ML estimates for materials that may not exist:

glassy SiO2-Al2O3-B2O3 (25.4 mol% Al2O3 and 15.5 mol% B2O3, balance SiO2); ML-DFT (r2SCAN) (remark: a learned potential made the glass); low-frequency dielectric constant: 4.83
amorphous Ge37In12Te51; ML-DFT (r2SCAN) (remark: a learned potential made the glass); low-frequency dielectric constant: 29.1
glassy Si0.79Ge0.14Hf0.07O2; ML-DFT (r2SCAN) (remark: a learned potential made the glass); low-frequency dielectric constant: 4.49
amorphous In61W25Mg11Si3 oxide; ML-DFT (r2SCAN) (remark: a learned potential made the glass); low-frequency dielectric constant: 15.1
amorphous Si71B29 oxynitride with 65% N; ML-DFT (r2SCAN) (remark: a learned potential made the glass); low-frequency dielectric constant: 6.23
amorphous Si87Ti9Al4 oxide; ML-DFT (r2SCAN) (remark: a learned potential made the glass); low-frequency dielectric constant: 4.28
glassy Nb2O5-HfO2 (37 mol% Nb2O5, balance HfO2); ML-DFT (r2SCAN) (remark: a learned potential made the glass); low-frequency dielectric constant: 20.3
glassy Zr0.88Hf0.12OxNy (N/(N+O) = 0.68); ML-DFT (r2SCAN) (remark: a learned potential made the glass); low-frequency dielectric constant: 30.3
glassy SiO2-CaO-HfO2 (20 mol% CaO and 5 mol% HfO2, balance SiO2); ML-DFT (r2SCAN) (remark: a learned potential made the glass); low-frequency dielectric constant: 6.08
amorphous Mo77B23 oxide; ML-DFT (r2SCAN) (remark: a learned potential made the glass); low-frequency dielectric constant: 11.0
glassy Hf0.9Zr0.1OxNy (N/(N+O) = 0.79); ML-DFT (r2SCAN) (remark: a learned potential made the glass); low-frequency dielectric constant: 26.8
glassy La2O3-doped WO3 (20.5 mol% La2O3); ML-DFT (r2SCAN) (remark: a learned potential made the glass); low-frequency dielectric constant: 12.9
glassy Al2O3-B2O3-BaO (32.1 mol% B2O3 and 21.4 mol% BaO, balance Al2O3); ML-DFT (r2SCAN) (remark: a learned potential made the glass); low-frequency dielectric constant: 7.27
amorphous Nb60Ti40 oxide; ML-DFT (r2SCAN) (remark: a learned potential made the glass); low-frequency dielectric constant: 27.2
glassy Ta0.77Hf0.14Si0.09O2.385; ML-DFT (r2SCAN) (remark: a learned potential made the glass); low-frequency dielectric constant: 16.3
glassy Al2O3-MgO-Sc2O3-HfO2 (29.7 mol% Al2O3, 20.3 mol% HfO2 and 15.2 mol% Sc2O3, balance MgO); ML-DFT (r2SCAN) (remark: a learned potential made the glass); low-frequency dielectric constant: 12.8